Rough figures, taken from calculations and perturbed at random.

The approximate DFT (r2SCAN) functional places the (-1/0) CTL above the VBM for the v<sub>Si</sub>–S<sub>C</sub> pair in 4H-SiC (P6<sub>3</sub>mc) (remark: S_C–v_Si can rearrange into a lower defect) at 1.4 eV.
The (-1/0) CTL above the VBM for the v<sub>Be</sub>–Li<sub>Be</sub> pair in wurtzite BeO (remark: Li_Be–v_Be can rearrange into a lower defect), according to approximate hybrid DFT (HSE06), is about 1.71 eV.
The entry for C on B's site next to C on B's site in h-BN (P63/mmc) records the approximate hybrid DFT (HSE06) (0/+1) CTL above the VBM as about 3.82 eV.
Q: What is the approximate PBE0 (+1/+2) CTL above the VBM for the v<sub>O</sub>–Ti<sub>Hf</sub> pair in polar orthorhombic HfO<sub>2</sub> (Pca2<sub>1</sub>)? A: about 3.67 eV.
In the approximate PBE0 description of the C<sub>O</sub>–C<sub>O</sub> pair in alpha-Al<sub>2</sub>O<sub>3</sub> (remark: a level of C_O–C_O may be missing), the (+1/+2) CTL above the VBM is 4.02 eV.
The approximate PBE0 result for the (0/+2) CTL above the VBM of the Ge<sub>Y</sub>–F<sub>O</sub> pair in cubic Y<sub>2</sub>O<sub>3</sub> (Ia-3) is 4.0 eV.
The (-3/-2) CTL above the VBM obtained with approximate hybrid DFT (HSE06) for the Zr<sub>Al</sub>–Cl<sub>O</sub> pair in corundum (Al<sub>2</sub>O<sub>3</sub>) (remark: Cl_O–Zr_Al(-2) has rearranged away from the named sites; the host may rearrange around Cl_O–Zr_Al(-2); some electrons of Cl_O–Zr_Al(-3) may be the host's own) is about 7.95 eV.
For a system consisting of the v<sub>Mg</sub>–Li<sub>Mg</sub> pair in MgO, the approximate PBE0 (-3/-2) CTL above the VBM is 2.59 eV.
Property: (-2/-1) CTL above the VBM; system: the B<sub>N</sub> defect in hexagonal BN; approximate DFT (r2SCAN) value: about 3.59 eV.
As for the Li<sub>i</sub>–Ca<sub>Hf</sub> pair in m-HfO<sub>2</sub> (remark: at or just beyond a band edge in HSE06), the (-2/-1) CTL above the VBM with approximate DFT (r2SCAN) comes out at 4.99 eV.
Note on the C<sub>As</sub>–Be<sub>Al</sub> pair in AlAs: (-2/-1) CTL above the VBM with approximate DFT (r2SCAN) is about 0.4 eV.
